Wherever a method is named below, the value is a machine-learned estimate of what it would give, not a calculation or measurement. Some random noise has been added.

Result for substitutional Be on the Si site at the plane of contact between Zr3Cu4Si2 and Si(110) (remark: an idealized interface), surrogate DFT-r2SCAN level, interfacial segregation energy: -2.01 eV.
In the case of a single Cu interstitial placed at the In0.8Nb0.2O1.7-on-Si(100) interface (remark: an idealized interface; a learned potential made the glass), the dopant segregation energy (positive if the dopant prefers the semiconductor interior to every interface site) from surrogate DFT-r2SCAN is about 0.3 eV.
In this work, the segregation energy (negative when the best interface site is more stable than a site inside the semiconductor) for a single Pt interstitial at the interface of CoSi on Si(110) (remark: an idealized interface) at the surrogate DFT-r2SCAN level is -2.8 eV.
According to surrogate DFT-r2SCAN, the interface segregation energy (referenced to the dopant inside the semiconductor, negative if the best interface site attracts it) for the TiSi (FeB type)/SiGe(110) interface with an interstitial vanadium atom (remark: an idealized interface) equals -2.6 eV.
Evaluating the interfacial segregation energy (energy at the preferred interface site, taking the semiconductor interior as zero) for the Ag interstitial at the junction of Sr (fcc) and Si(100) (remark: an idealized interface) with surrogate DFT-r2SCAN gives about -3.0 eV.
